Surrogate-model predictions for known or invented materials (not first-principles results)

[ML-r2SCAN+rVV10 with HSE06 band edges] orthorhombic AuSn₄ (010)/rhombohedral GeTe (11-20) (remark: this method failed a lab check): Ec − EF at the interface = 0.6 eV
[ML-r2SCAN] AgAu₂Na₆Pd₃Ta₁₂ (space group P2/m, #10), neutral vacant Pd site (Va(Pd)), palladium-rich environment: energy of formation = 2.6 eV
[ML-r2SCAN] Bi₂Zr (space group I4/mcm, #140): formation energy = -0.4 eV/atom
[ML-r2SCAN+rVV10] AgGa₅Se₈ (space group P-42m, #111) (remark: without LO-TO splitting): ω_max(Γ) = 285 cm^-1
[ML-r2SCAN+U] As₄BO₅ (space group R-3m, #166): bulk modulus = 23 GPa
[ML-r2SCAN] MgRh deposited on β-Ga₂O₃ (010): specific interface energy γi = 0.2 J/m²
[an ML model of a dielectric-dependent hybrid + SOC] junction between KTaₓNb₁₋ₓO₃ (x = 0.25) and KNbO₃, coherently strained to (001)-oriented SrZr₀.₇₅Ge₀.₂₅O₃ (remark: this method failed a lab check): conduction band step from KTa₀.₂₅Nb₀.₇₅O₃ to KNbO₃ = -0.1 eV
[ML-r2SCAN] stack with a mixed oxide of europium (50%) and samarium (50%) between amorphous SiO₂ and amorphous HfO₂ (remark: a learned potential made the glass; this method failed a lab check; the HfO2 is largely crystalline): ΔVth = -0.47 V
[ML-r2SCAN] Sc₅Sn₂Te (space group I4/mcm, #140): bare plasma frequency ωpl = 2.0 eV
[ML-r2SCAN with HSE06 band edges] Zr₅Ge₃ deposited on ZnTe (110) (remark: this method failed a lab check): Ec − EF at the interface = 0.9 eV
[ML-r2SCAN] Mg₃Fe/SiO₂ interface (remark: a learned potential made the glass): unrelaxed work of separation = 1.1 J/m²
[ML-HSE06] Rb₂Te₃ (space group Pnma, #62), substitutional Sb on the Te site (Sb(Te)) (remark: further charges may be stable): charge-state transition level (+1/0) referenced to the VBM = 0.2 eV
[ML-r2SCAN+rVV10] anosovite-type Ta₃N₅ (001) covered by tetragonal CuBSe₂ (101) (remark: this method failed a lab check): work of separation = 1.3 J/m²
[ML-HSE06] TiGeO4 (space group I-4m2): clamped-ion dielectric permittivity ε(∞) = 4.4
[ML-HSE06] SrSn2O3 (space group Pnma), O vacancy (remark: further charges may be stable): charge-state transition level (+1/0) referenced to the VBM = 0.8 eV
[ML-r2SCAN] Au₆InY₂ (space group Immm, #71): predicted energy band gap = 0.0 eV
[ML-r2SCAN, quasi-harmonic to first order] Ti3Mn3V9Si20WN (space group Fd-3m): r2SCAN-calculated average linear thermal expansivity at T = 300 K = 9 10⁻⁶/K
[ML-r2SCAN] CPrSi₂Ti₂(1 0 3) slab (space group P4/mmm, #123): surface formation energy = 1.7 J/m²
[ML-r2SCAN] Ge₃Nb₄ (space group C2/c, #15) (remark: without LO-TO splitting): ω_max(Γ) = 305 cm^-1
[ML-r2SCAN] amorphous Nb₄₁La₃₇Se₂₂ (remark: a learned potential made the glass): total dielectric constant (electronic + ionic) = 21
[ML-r2SCAN] Fe₃Ir (space group Pm-3n, #223): bulk resistivity at room temperature = 15 μΩ cm
[ML-r2SCAN+rVV10] 1L GeSe contacted by Sb (01-12): unrelaxed work of separation W_sep = 0.4 J/m²
[ML-r2SCAN] AgCuPdSc₂SnZn₂ (space group F-43m, #216): predicted energy band gap = 0.0 eV
[ML-HSE06] F₅NdSr (space group C2/c, #15), interstitial F (Fᵢ) (remark: further charges may be stable; 4f levels left out): charge-state transition level (0/-1) referenced to the VBM = 2.0 eV